Wherever a method is named below, the value is a machine-learned estimate of what it would give, not a calculation or measurement. Some random noise has been added.

For a vacant site bordered by one Mg and one Ga in substitutional positions in Si-I, the total binding energy (fully separated minus clustered, neutral charge states throughout) expected from surrogate DFT-HSE06 is 3.96 eV.
We report the surrogate DFT-HSE06 E_b (neutral defects, energy cost of separating the pair) for a nearest-neighbor P_Si–Niᵢ pair in silicon-I as 0.58 eV.
Q: What is the surrogate DFT-HSE06 E_bind (neutral defects, energy cost of separating the pair) for the Ge-Te pair (Ge_Si–Te_Si) in silicon-I? A: 0.6 eV.
Surrogate DFT-HSE06 | the (Sn_Si + Pd_Ge) complex in zinc blende SiGe (an ordered alloy) | binding energy (positive = bound) for neutral pair from neutral constituents | 0.2 eV
Using surrogate DFT-HSE06, we find that the binding energy E_b for neutral defects (> 0 is attractive) for Si on Ge's site next to interstitial Ti in diamond-cubic Ge (Fd-3m) is 0.3 eV.
The surrogate DFT-HSE06 capture energy (drop in energy on adding one neutral interstitial to the neutral cluster) for the defect in diamond-cubic Ge (Fd3̄m) made by adding the Na_i defect to a monovacancy with two Te substituted in its first shell is 1.08 eV.
Applied to a hydrogen–nitrogen defect pair (H_Si–N_Si) in zincblende SiGe (F-43m, cubic, ordered mixed crystal), surrogate DFT-HSE06 gives the pair binding energy (neutral pair from neutral constituents, > 0 is attractive) as 1.3 eV.
For reference, the surrogate DFT-HSE06 interstitial trapping energy for a dopant-vacancy complex of composition ZnV in Si-I after capturing Cl at an interstitial site (remark: all defects neutral) is 4.1 eV.
Evaluating the binding energy Eb (energy released on pairing) for neutral pair from neutral constituents for the Mg_Si–H_Ge center in zinc blende Si₀.₅Ge₀.₅ (an ordered alloy) with surrogate DFT-HSE06 gives 1.82 eV.
The value we adopt for the surrogate DFT-HSE06 association energy (positive if bound) for neutral defects of Cu on Si's site next to interstitial O in zinc-blende SiGe (F-43m, an ordered alloy) is about 0.77 eV.
Entry for a defect pair of substitutional C and substitutional Au in elemental silicon-I: surrogate DFT-HSE06 pairing energy for neutral defects (positive means attraction) = 0.4 eV.
In the case of O on Ge's site next to interstitial Pd in diamond-cubic Ge (Fd-3m), the binding energy (positive if they attract) (between neutral defects) from surrogate DFT-HSE06 is 1.7 eV.
When a dopant-vacancy complex of composition SeBe2V in germanium is treated with surrogate DFT-HSE06, the total binding energy (energy released on assembling the neutral cluster from isolated neutral defects) is 3.7 eV.
Here the binding energy (energy released on pairing) for neutral defects for the Cu_{i}–Br_{Ge} complex in zinc-blende Si0.5Ge0.5 (alloy with ordered site occupancy) is given by surrogate DFT-HSE06 as 2.00 eV.
